Values estimated by a neural network for possibly hypothetical materials (not simulated directly).

Within ML-r2SCAN+rVV10, the (010) face of post-perovskite CaPtO$_{3}$ is found to have a VBM depth below vacuum of 3.19 eV. hexagonal Ac$_{2}$ZrPa$_{2}$BOs$_{6}$ in P6/mmm was studied in ML-r²SCAN, where its formation energy equals -0.37 eV atom⁻¹. IrSbTe4 in P1 was studied in ML-r2SCAN+rVV10, where its modulus of rigidity (G) equals 24.1 GPa. Within ML-r²SCAN, a neutral As vacancy in ZrNiAs in Pnma (As-rich) is found to have a formation enthalpy of 3.47 eV. amorphous Si$_{80}$C$_{15}$H$_{5}$ (density 2.336 g/cm³) was studied in ML-r2SCAN+rVV10 (remark: a learned potential made the glass), where its Young's modulus (Y) equals 128 GPa. Within ML-r2SCAN+U, the (010) face of orthorhombic FePt$_{2}$SbO$_{8}$ in Cmmm is found to have a surface energy of 1.14 J m-2. the a-HfSiO$_{4}$–crystalline MoTiC$_{2}$ interface, interfacial oxygen 7 nm⁻² was studied in ML-r²SCAN (remark: a learned potential made the glass; this method failed a lab check), where its WF_eff equals 4.65 eV. Within ML-r²SCAN, rhombohedral Ru$_{2}$Ba$_{3}$ in R$\bar{3}$m is found to have a formation energy of 0.05 eV atom⁻¹. Within ML-r²SCAN, cubic CaOs$_{7}$ in Fm$\bar{3}$m is found to have an electrical resistivity at 300 K of 16.5 μΩ·cm. Within ML-r²SCAN, amorphous Al$_{0.44}$Si$_{0.39}$Zr$_{0.12}$B$_{0.05}$O$_{1.627}$N$_{0.086}$ (remark: a learned potential made the glass) is found to have a static relative permittivity ε$_{r}$ of 7.35. orthorhombic Hg$_{2}$CdZn$_{2}$S$_{5}$ in C222$_{1}$ was studied in an ML model of an optimally tuned hybrid with spin-orbit coupling, where its predicted band gap equals 1.93 eV. Within ML-r²SCAN, the a-Al$_{2}$O$_{3}$–crystalline Ta$_{3}$NbN$_{4}$ interface (remark: a learned potential made the glass) is found to have a work of adhesion W$_{ad}$ for rigid separation of 1.03 J m-2. Within ML-r²SCAN, hexagonal EuCo$_{2}$Al$_{9}$ in P6/mmm is found to have a formation energy of -0.40 eV atom⁻¹. Within ML-r²SCAN, tetragonal YW$_{4}$Ga$_{2}$ in P4$_{2}$/mnm is found to have a formation energy of -0.11 eV atom⁻¹. Within ML-r²SCAN, monoclinic SrCuMnS$_{3}$ in P2$_{1}$/m is found to have an incompressibility of 59 GPa. the interface of NaTaO$_{3}$ with KTa$_{x}$Sb$_{1-x}$O$_{3}$ (x = 0.75), pseudomorphic on KNbO$_{3}$(001) was studied in an ML model of a dielectric-dependent hybrid+SOC (remark: this method failed a lab check), where its valence band offset ΔE$_{v}$ (positive if lower in KTa$_{0.75}$Sb$_{0.25}$O$_{3}$) equals 0.21 eV. Within ML-r²SCAN, the a-HfO$_{2}$–crystalline MnNb interface, interfacial oxygen 2 nm⁻² (remark: a learned potential made the glass; this method failed a lab check) is found to have a WF_eff of 3.92 eV. TiAl3 on N-terminated diamond(110) was studied in ML-r²SCAN, where its interfacial energy equals 4.59 J m-2. Within ML-HSE06+SOC, the interface of MgS$_{1-x}$Te$_{x}$ (x = 0.125) with Zn$_{0.75}$Mg$_{0.25}$S$_{0.375}$Se$_{0.625}$, pseudomorphic on GaAs(110) (remark: this method failed a lab check) is found to have a valence band offset ΔE$_{v}$ (positive if lower in Zn$_{0.75}$Mg$_{0.25}$S$_{0.375}$Se$_{0.625}$) of -0.22 eV. Within ML-r²SCAN, the (10$\bar{1}$0) face of hexagonal Rb$_{5}$NaAs$_{2}$ in P6$_{3}$/mmc is found to have a VBM depth below vacuum of 1.89 eV. triclinic C$_{20}$H$_{16}$Cu$_{2}$N$_{4}$O$_{21}$Ru$_{8}$ in P$\bar{1}$ was studied in ML-HSE06, where its predicted band gap equals 2.29 eV. Within ML-r²SCAN, amorphous 48.2SnO$_{2}$–20.5In$_{2}$O$_{3}$–31.3GeO$_{2}$ (mol%) (remark: a learned potential made the glass) is found to have a static relative permittivity ε$_{r}$ of 13.6. Within ML-r2SCAN+rVV10, tetragonal PdHg(101) on cubic YMg(111) (remark: this method failed a lab check) is found to have a separation work of 2.77 J m-2. Within ML-r2SCAN+rVV10, triclinic C$_{13}$H$_{15}$NO$_{4}$Zn in P$\bar{1}$ is found to have a m$_{h}$* of 9.4 m_0.